Surrogate-model predictions.

When monoclinic SnN2Se2 (space group C2/m) is calculated with ML-r2SCAN+rVV10 and r2SCAN, the total infrared intensity is 713 km/mol.

When LiYSn3S5 (space group I-42d) is calculated with ML-r2SCAN, the total infrared intensity is 8244 km/mol.

We ran ML-r2SCAN+U and HSE06 on monoclinic Sr5Co2Bi3As2O21 (space group Cm) and found that its total infrared intensity is 22372 km/mol.

When Sr2Ta2O7 (space group C2/m) is calculated with ML-r2SCAN, the total infrared intensity is 8784 km/mol.

We ran ML-r2SCAN+rVV10 and r2SCAN on orthorhombic Sr2PbS4 (space group Ama2) and found that its total infrared intensity is 2182 km/mol.

When monoclinic Pr3Si2S8I (space group C2/c) is calculated with ML-r2SCAN, the total infrared intensity is 5929 km/mol.

When Ca3Sc2Ti3SiS12 (space group F-43m) is calculated with ML-r2SCAN, the total infrared intensity is 10770 km/mol.

We ran ML-r2SCAN+rVV10 and r2SCAN on hexagonal Sr3SbN (space group P63/mmc) and found that its total infrared intensity is 4438 km/mol.

We ran ML-r2SCAN on trigonal Mg6Bi3As (space group P-3m1) and found that its total infrared intensity is 4127 km/mol.

We ran ML-r2SCAN and HSE06 on cubic Ba2YAsO6 (space group Fm-3m) and found that its total infrared intensity is 8727 km/mol.

We ran ML-r2SCAN on trigonal BaCaS2 (space group P-3m1) and found that its total infrared intensity is 1631 km/mol.

We ran ML-r2SCAN on Cs3Er3Si7S10 (space group Fmm2) and found that its total infrared intensity is 5362 km/mol.

We ran ML-r2SCAN+U and HSE06 on Sr2CoSbO6 (space group P21/c) and found that its total infrared intensity is 9880 km/mol.

When Y2Mg6Se3N4 (space group P4/mbm) is calculated with ML-r2SCAN, the total infrared intensity is 13213 km/mol.

We ran ML-r2SCAN and HSE06 on triclinic Ba2SrSO6 (space group P1) and found that its total infrared intensity is 6601 km/mol.

When Ba4Mg3F14 (space group P-62m) is calculated with ML-r2SCAN, the total infrared intensity is 4956 km/mol.